{"formula": "Rb3Ag2Br2Cl3", "sg": "I4/mmm", "xc": "ML-r2SCAN+rVV10 shifted to the HSE06 gap", "V_d": 28.1}
{"formula": "sodium lanthanum niobium oxide NaLaNb2O7", "sg": "I-4m2", "xc": "ML-r2SCAN shifted to the HSE06 gap", "V_d": 26.0}
{"formula": "RbZnCdAgF6", "sg": "Cm", "xc": "ML-r2SCAN shifted to the HSE06 gap", "V_d": 58.0}
{"formula": "Ge7H6N6O6", "sg": "P-1", "xc": "ML-r2SCAN+rVV10 shifted to the HSE06 gap", "V_d": 37.5}
{"formula": "C11H16Zr2O2S", "sg": "P-1", "xc": "ML-r2SCAN+rVV10 shifted to the HSE06 gap", "V_d": 19.2}
{"formula": "Rb2KHfOF5", "sg": "I4mm", "xc": "ML-r2SCAN shifted to the HSE06 gap", "V_d": 69}
{"formula": "C12H34Ge2La2O26P4", "sg": "P-1", "xc": "ML-r2SCAN+rVV10 shifted to the HSE06 gap", "V_d": 56.3}
{"formula": "GaTaSiO6", "sg": "P21", "xc": "ML-r2SCAN+U shifted to the HSE06 gap", "V_d": 42.3}
{"formula": "Ta3Bi2RbCs2O12", "sg": "Cm", "xc": "ML-r2SCAN+rVV10 shifted to the HSE06 gap", "V_d": 27.1}
{"formula": "Na7LiZrTi7Mo8O44", "sg": "C2/c", "xc": "ML-r2SCAN shifted to the HSE06 gap", "V_d": 22.3}
{"formula": "C12H16N2O2W", "sg": "P-1", "xc": "ML-r2SCAN+rVV10 shifted to the HSE06 gap", "V_d": 12.2}
{"formula": "thallium strontium tin fluoride Tl2SrSnF8", "sg": "Pmmm", "xc": "ML-r2SCAN shifted to the HSE06 gap", "V_d": 37.3}
{"formula": "Li6O(NbO4)Br", "sg": "F-43m", "xc": "ML-r2SCAN shifted to the HSE06 gap", "V_d": 35.0}
{"formula": "C13H14F2", "sg": "I-4", "xc": "ML-r2SCAN+rVV10 shifted to the HSE06 gap", "V_d": 38.2}
{"formula": "NaAl2TaN4", "sg": "Cccm", "xc": "ML-r2SCAN+rVV10 shifted to the HSE06 gap", "V_d": 24.7}
{"formula": "PdRb2Br3F", "sg": "Amm2", "xc": "ML-r2SCAN+rVV10 shifted to the HSE06 gap", "V_d": 17.6}
{"formula": "Ga3Tl3Ra2BaF18", "sg": "P-1", "xc": "ML-r2SCAN+U shifted to the HSE06 gap", "V_d": 47.5}
{"formula": "Ag3Li3SrBa2F12", "sg": "P2_1", "xc": "ML-r2SCAN shifted to the HSE06 gap", "V_d": 58.4}
{"formula": "Ni2VO7As", "sg": "Cm", "xc": "ML-r2SCAN+U shifted to the HSE06 gap", "V_d": 20.8}
{"formula": "potassium lanthanum hafnium selenide K2La2HfSe6", "sg": "C2/m", "xc": "ML-r2SCAN+rVV10 shifted to the HSE06 gap", "V_d": 8.3}
{"formula": "C20H28FeNa2O26", "sg": "P21", "xc": "ML-r2SCAN+U+rVV10 shifted to the HSE06 gap", "V_d": 21.1}
{"formula": "sodium platinum rubidium fluoride NaPtRbF6", "sg": "P-31c", "xc": "ML-r2SCAN+U shifted to the HSE06 gap", "V_d": 55.6}
{"formula": "C6H14AgClTi2O4", "sg": "P21/m", "xc": "ML-r2SCAN+rVV10 shifted to the HSE06 gap", "V_d": 27.2}
{"formula": "Rb2Ra(CO3)2", "sg": "R-3m", "xc": "ML-r2SCAN shifted to the HSE06 gap", "V_d": 64}